Learned estimates of DFT results (not calculations)

## Ga3AlAs6Se13 (#12)
ML-r2SCAN+rVV10 results
estimated bandgap: 0.67 eV

## CdSrOTe (#129)
ML-r²SCAN results
enthalpy of formation: -1.79 eV/atom

## MnVTi4 (#12), neutral Va_V, V-rich growth conditions
ML-r²SCAN results
E_form: 1.97 eV

## Nb2RbSe4 (#38)
ML-r²SCAN results
estimated bandgap: 0.00 eV

## ThSiRu3Se (I4mm), (001) surface
ML-r²SCAN results
surface energy σ: 0.55 J/m^2

## MgP2 (Pna21), W on P's site
an ML model of the study of a defect (r2SCAN, against HSE06's band edges) results
remark: further charges may be stable
ΔH_f of the defect at E_F = E_VBM + E_g/2 in its most favorable growth limit: 5.56 eV

## Pb8Bi3Sn9Ca8 (#12)
ML-r²SCAN results
unscreened plasma frequency: 3.04 eV

## crystalline HfTiN2/amorphous ZrO2 stack
ML-r²SCAN results
remark: a learned potential made the glass
ideal work of separation with unrelaxed surfaces: 2.58 J/m^2

## Al2CoMn (#123), (001) surface plane
ML-r²SCAN results
E_ads(F) from r2SCAN: -1.83 eV

## Au with Nb in solid solution (750 K)
ML-r²SCAN results
grain boundary segregation free energy: -0.19 eV

## amorphous Si0.64Ta0.36O1.35N0.55
ML-r²SCAN results
remark: a learned potential made the glass
energy of formation (E_form): -2.27 eV/atom

## Al4InCo5 (#123), (211) surface plane
ML-RPBE results
ΔE_H (RPBE): -0.58 eV